Estimated by a model fitted to DFT

crystal & functional & remark & work of separation [J/m²] \\
\hline
tetragonal AgYTe$_2$(100)/orthorhombic barium zinc fluoride (010) interface & ML-predicted r²SCAN+rVV10 & - & 0.18 \\
orthorhombic Cu$_3$Al(021)/rhombohedral NaRhO$_2$(0001) interface & ML-predicted r²SCAN+rVV10 & this method failed a lab check: work of separation & 0.91 \\
orthorhombic Ag$_3$Sn(100)/trigonal barium magnesium niobate (0001) interface & ML-predicted r²SCAN+rVV10 & this method failed a lab check: work of separation & 1 \\
trigonal zirconium ditelluride (0001)/rhombohedral KErTe$_2$(0001) interface & ML-predicted r²SCAN+rVV10 & this method failed a lab check: work of separation & 0.28 \\
tetragonal iron palladium (001)/orthorhombic zirconium monosilicide (010) interface & ML-predicted r²SCAN+rVV10 & - & 4.97 \\
Im-3m Ta(111) on F-43m ZnSe(110) & ML-predicted r²SCAN+rVV10 & this method failed a lab check: work of separation & 2.34 \\
hafnium oxide (110) (Pca2$_1$)/cubic potassium iodide (100) interface & ML-predicted r²SCAN+rVV10 & - & 0.79 \\
Cmcm BaPd(010) on Pnma Cr3C2(001) & ML-predicted r²SCAN+rVV10 & - & 1.46 \\
Fd-3m LaPt2(110) on Pnma GdGaO3(001) & ML-predicted r²SCAN+rVV10 & this method failed a lab check: work of separation & 2.13 \\
Cmc21 Sr2Nb2O7(010) on P63/m Si3N4(10-10) & ML-predicted r²SCAN+rVV10 & - & 1.79 \\
hexagonal Pd$_2$Ge(11-21)/tetragonal pentatantalum trisilicide (101) interface & ML-predicted r²SCAN+rVV10 & - & 3.7 \\
barium(110) bonded to vanadium disilicide (0001) & ML-predicted r²SCAN+rVV10 & this method has passed no lab check, and failed one on pairs that react & 1.82 \\
hexagonal Ba$_4$Ta$_2$O$_9$(0001)/cubic cesium bromide (110) interface & ML-predicted r²SCAN+rVV10 & - & 0.6 \\
cubic LaRh$_2$(110)/tetragonal Zr$_3$Te(100) interface & ML-predicted r²SCAN+rVV10 & - & 3.53 \\
tetragonal FeNi(101)/tetragonal Ca$_4$P$_2$O(101) interface & ML-predicted r²SCAN+rVV10 & this method failed a lab check: work of separation & 1.72 \\
P6/mmm AlB2(10-11) on I4/mcm Cr5B3(101) & ML-predicted r²SCAN+rVV10 & - & 4.64 \\